Approximate values from a learned model for real and hypothetical materials (not first-principles results).

Sc3Sn2 (R-3) by ML-r2SCAN meta-GGA -> ε′(633 nm) 2.1
ScZr2Ni (I4/mmm) by ML-r2SCAN meta-GGA -> ε′(633 nm) -6.4